Surrogate-model predictions

We ran estimated r2SCAN+rVV10 on NaInSe2(11-20) covered by Mg(0001) (remark: this method failed a lab check: work of separation) and found that its work of separation is 1 J/m2. When ScSi(111) covered by LaPt2(110) is calculated with estimated r2SCAN+rVV10, the work of separation is 2.6 J/m2. When ZrSi2(001) covered by Th(111) is calculated with estimated r2SCAN+rVV10, the work of separation is 2.7 J/m2. We ran estimated r2SCAN+rVV10 on TlInTe2(110) covered by RbSmO2(10-11) and found that its work of separation is 0.8 J/m2. When YZn(110) covered by ScNi2(110) is calculated with estimated r2SCAN+rVV10, the work of separation is 3.3 J/m2. We ran estimated r2SCAN+rVV10 on R-3m Ti5Al2C3(0001) on Pn-3m Cu2O(111) (remark: this method failed a lab check: work of separation) and found that its work of separation is 5.3 J/m2. When BaI2(001) covered by Ti2GaN(0001) is calculated with estimated r2SCAN+rVV10 (remark: this method failed a lab check: work of separation), the work of separation is 0.9 J/m2. When YN(100) covered by CaMg2Bi2(0001) is calculated with estimated r2SCAN+rVV10, the work of separation is 0.9 J/m2. When Cr2O3(0001) covered by PdCu3(100) is calculated with estimated r2SCAN+rVV10 (remark: this method failed a lab check: work of separation), the work of separation is 1.9 J/m2. We ran estimated r2SCAN+rVV10 on Cs2ZrCl6(110) covered by YRh2(110) (remark: this method failed a lab check: work of separation) and found that its work of separation is 0.6 J/m2. We ran estimated r2SCAN+rVV10 on body-centered cubic W(110) covered by NdZn(111) and found that its work of separation is 3.5 J/m2. We ran estimated r2SCAN+rVV10 on Re(0001) on Si2N2O(010) (remark: this method failed its lab check) and found that its work of separation is 2.6 J/m2. We ran estimated r2SCAN+rVV10 on FePt(101) covered by Zn(0001) and found that its work of separation is 3.3 J/m2. When TiAl3(001) covered by NdPt2(110) is calculated with estimated r2SCAN+rVV10, the work of separation is 3.7 J/m2. When MgCl2(0001) covered by ZrMo2(100) is calculated with estimated r2SCAN+rVV10 (remark: this method failed a lab check: work of separation), the work of separation is 0.5 J/m2. When Nb2GaC(0001) covered by MnPt(101) is calculated with estimated r2SCAN+rVV10, the work of separation is 4.5 J/m2.